| formula | symmetry | method | formation energy per atom [eV per atom] |
|---|---|---|---|
| BaNb5CoCu2Au | Cmm2 | ML-r2SCAN | 0.0 |
| Ta₆Si₂B | P6̄2m | ML-r2SCAN | -0.6 |
| CdSn₂S₄ | Cmmm | ML-r2SCAN+rVV10 | -0.5 |
| NaTiPd3Pt3 | Cmcm | ML-r2SCAN | -0.5 |
| Zn₃GeN₄ | Pnnm | ML-HSE06 | 0.0 |
| V₂Ir₂GeSi | R3m | ML-r2SCAN | -0.6 |
| YPd₆Si₄ | P3m1 | ML-r2SCAN | -0.7 |
| CaBi₂O₄ | C2/c | ML-r2SCANh | -1.9 |